Properties predicted by machine learning for real and hypothetical materials:

crystal	symmetry	system	functional	ionization energy [eV]
BPS4	P-42c	(101) surface	ML-r²SCAN	6.20
SrGa4HgRuO10(11-20) surface	P63/m	-	ML-r²SCAN	5.22
CaSe	Fm-3m	(100) surface	ML-r²SCAN	4.99
SrCu2O4(001) surface	I41/a	-	ML-r2SCAN+rVV10	5.18